Estimates for ideal, clean interfaces

We ran ML-r²SCAN+rVV10 on cubic NiAl(111) covered by cubic YP(100) and found that its interfacial work of separation is 2.06 J/m2.

We ran ML-r²SCAN+rVV10 on V₂O₅(001) (shcherbinaite structure) with a Pt(111) overlayer (remark: this method failed a lab check: a work of adhesion's change between two substrates) and found that its interfacial work of separation is 0.7 J/m2.